This document contains no calculations or measurements, only machine-learned estimates of what each named method would give. Some random noise has been added.

Question: For C54-type TiSi2(001) coated with Na(110), with 9.2 atoms of F per square nanometre at the boundary (remark: not checked against measurements), what is the work of separation (relaxed, with the impurity staying on whichever surface gives the lower energy) in ML-r2SCAN? Answer: about 0.5 J/m².
Turning to an interface holding N at 0.46 monolayer coverage between Ru(0001) and matlockite-type BiOCl(001) (remark: not checked against measurements), the ML-r2SCAN relaxed film-substrate work of separation amounts to 0.1 J/m².
For reference, the ML-r2SCAN+rVV10 relaxed separation work for CoAl(110) deposited over 3.0 atoms of S per square nanometre on WSi-ended W5Si3-type W5Si3(110) (remark: this method has passed no lab check, and failed one on pairs that react) is 2.7 J/m².
The ML-r2SCAN+rVV10 prediction for the relaxed separation energy per unit area of the Pt(111)/andalusite-type Al2SiO5(001) stack with S at an areal density of 4.9 nm^-2 between the layers (remark: this method failed a lab check: a work of adhesion's change between two substrates) is 0.43 J/m2.
Applied to the Tl(0001)/ζ-Fe2N-type W2C(101) interface with 4.7 atoms of S per square nanometre (remark: this method has passed no lab check, and failed one on pairs that react), ML-r2SCAN+rVV10 gives the work of separation as 1.21 J/m².
For an interface holding Si at a coverage of 1.00 ML between Ta(110) and MgO(110) (rock salt structure) (remark: this method failed a lab check: a work of adhesion's change between two substrates), the interfacial work of separation at the ML-r2SCAN+rVV10 level of theory is 2.0 J/m2.
The ML-r2SCAN+rVV10 functional places the relaxed separation work (lower of the values for leaving the impurity on the film or on the substrate) for the Pt(111)-on-delafossite-type PdCoO2(01-12) interface carrying 0.47 ML of Al (remark: this method has passed no lab check, and failed one on pairs that react) at 2.6 J/m².
Within ML-r2SCAN+rVV10, the work of separation after relaxation for Cu(111) deposited over Si at an areal density of 10.2 nm^-2 on corundum-type In2O3(0001) (remark: this method failed a lab check: a work of adhesion's change between two substrates) comes to 2.42 J/m2.
In ML-r2SCAN, the impurity-modified work of separation associated with an interface holding S at a dose of 3.4e14 cm^-2 between Ag(111) and rutile-type RuO2(110) (remark: not checked against measurements) is 0.8 J/m².
Entry for an interface holding F at an areal density of 8.8 nm^-2 between Ir(111) and BaO-ended BaSnO3(001) (cubic perovskite structure) (remark: not checked against measurements): ML-r2SCAN relaxed separation work (lower of the values for leaving the impurity on the film or on the substrate) = about 1.00 J/m².
For reference, the ML-r2SCAN+rVV10 relaxed work of adhesion for an overlayer of AgMg(110) on Mg-ended MgB2(0001) (aluminium diboride structure) with Si at 0.42 monolayer coverage at the buried interface (remark: this method has passed no lab check, and failed one on pairs that react) is 1.9 J/m².
Going by ML-r2SCAN, the relaxed work of separation (cost per unit area of detaching the film, with the impurity on the more favourable face) for NiAl(110) in contact with N-ended Ta2N(-12-11) (ε-Fe2N structure) across an interface containing Mg at an areal density of 2.9 nm^-2 (remark: not checked against measurements) should be 2.0 J/m2.
For a system consisting of a film of CuAu(101) on SiC(10-10) (4H structure) with H at 4.0 atoms per nm² at the interface (remark: not checked against measurements), the ML-r2SCAN relaxed adhesion energy (work per area to split the interface, minimized over which surface keeps the impurity) is about 0.93 J/m².
The ML-r2SCAN functional places the interfacial work of separation for Rh(001) on polar orthorhombic hafnia-type ZrO2(100) with C at 0.85 monolayer coverage where the two meet (remark: not checked against measurements) at about 0.32 J/m2.
Estimated relaxed work of adhesion for Cd(0001) on B-ended aluminium diboride-type NbB2(0001) with Al at a dose of 5.2e14 cm^-2 where the two meet (remark: this method has passed no lab check, and failed one on pairs that react) (ML-r2SCAN+rVV10): about 1.74 J/m².
For the Co(0001)/La2SiO5(100) (X1 oxyorthosilicate structure) junction incorporating H at a dose of 5.7e14 cm^-2 (remark: not checked against measurements), ML-r2SCAN gives the separation energy per unit area (after relaxation, impurity kept on the side that minimizes the energy) as 0.39 J/m².
